{"compound": "cubic AlBaNaH6", "space_group": "F-43m", "system": "(110) slab, from the bulk band edges", "method": "ML-DFT (r2SCAN)", "ionization potential [eV]": 5.2}
{"compound": "KNO3", "space_group": "Pnma", "system": "(101) surface", "method": "ML-r²SCAN+rVV10", "ionization potential [eV]": 5.9}
{"compound": "triclinic Zr2Mg5N6", "space_group": "P-1", "system": "neutral N vacancy, in the nitrogen-rich limit", "method": "ML-DFT (r2SCAN)", "energy of formation [eV]": 3.4}
{"compound": "orthorhombic TlRb5Se4", "space_group": "P222_1", "system": "Rb vacancy", "method": "ML-r²SCAN with HSE06 band edges", "remark": "further charges may be stable", "(−/0) level relative to the valence band maximum [eV]": 0.8}